Estimates, from a fitted model

# ML-estimated enthalpy of formation from the elements [eV/atom]
EuGaSn3Pt -0.66
tetragonal CsAs3 (I4/mcm, tetragonal) -0.31
Sc2AuZn -0.65
Cl2F4O2Sr -1.56
Ti0.9Si0.1N -1.69
CuAs -0.02
SrYC4N7 -0.56
Gd3TaCd2O9 -3.04
ordered Sn0.5Ge0.5I2.5Cl0.5 -0.49
NaPO2F2 -2.72
CsF3 -1.53
Mn2Ge -0.18
Ag3PbS2 -0.20
VSb -0.22
Li2NbCd -0.03
ScI3 -1.40
Tm1.74La0.26Zr2O7 -3.85
Cs3LaF6 -3.49
Mg2Sc -0.10
Cd0.13Ba0.87O -2.68
CsAuF4 -1.88
Cs2Ge2O5 -2.03
Dy2Ta8O23 -3.26
Ce0.97SrY0.03O2.975 -3.53
SmBr -1.58
Li6.4032Ni0.2668Si2 -0.27
NbB12 -0.19
Fe2S3 -0.54
Li2AgF5 -2.14
TaCu3 0.03
orthorhombic Ni2O3 (Pbca, orthorhombic) -1.01
hexagonal Co7B3 (P6_3mc, hexagonal) -0.23